Estimated by a model fitted to DFT

ML-r2SCAN+rVV10 run on Hf₃AlN(001) deposited on TiSi(001) finished: work of separation W_sep = 2.9 J m-2
ML-r2SCAN+rVV10 run on Nb₃S₄(10-10) deposited on TaN(10-10) (P-6m2) finished: work of separation W_sep = 1.6 J m-2
ML-r2SCAN+rVV10 run on PdSi(011) with a NiAl(110) overlayer (remark: this method has passed no lab check, and failed one on pairs that react) finished: work of separation W_sep = 2.5 J m-2
ML-r2SCAN+rVV10 run on Mo₂C(010) deposited on KLaTe₂(0001) (remark: this method failed a lab check: work of separation) finished: work of separation W_sep = 0.4 J m-2
ML-r2SCAN+rVV10 run on V₃Sn(100) deposited on AuI(001) (remark: this method failed a lab check: work of separation) finished: work of separation W_sep = 1.1 J m-2
ML-r2SCAN+rVV10 run on Pmmn Ag3Sn(100) on Pm-3m HoHg(110) finished: work of separation W_sep = 1.9 J m-2
ML-r2SCAN+rVV10 run on P6222 NbSi2(0001) on P6/mmm YSi2(11-20) finished: work of separation W_sep = 2.3 J m-2
ML-r2SCAN+rVV10 run on Pnma Ru2Si(010) on Ia-3 Dy2O3(110) (remark: this method failed a lab check: work of separation) finished: work of separation W_sep = 1.6 J m-2
ML-r2SCAN+rVV10 run on Cs₂Se₃(110) deposited on Nd₂O₂Se(0001) finished: work of separation W_sep = 0.5 J m-2
ML-r2SCAN+rVV10 run on Pm-3m YMg(100) on Pm-3n Nb3Pt(110) finished: work of separation W_sep = 3.8 J m-2
ML-r2SCAN+rVV10 run on P21212 Pd7Se4(010) on P4/mmm FePd(001) finished: work of separation W_sep = 3.3 J m-2
ML-r2SCAN+rVV10 run on NdCd(110) deposited on B₆O(0001) (remark: this method failed a lab check: work of separation) finished: work of separation W_sep = 2.9 J m-2